Formula  Symmetry  Method  T_Debye [K]
Sc2MgAl  P4/mmm  ML-r²SCAN  468
InAlMg6Li2Te10  No. 14  ML-r²SCAN  194
Zr2TiC3  P-3m1  ML-r²SCAN  768
NiAu4  I4/m  ML-r²SCAN  170